Learned estimates of DFT results for possibly hypothetical materials

## Ba(NH3)2S2 [P-1]
ML-r2SCAN+rVV10 results
hole mass: 2.1 m_e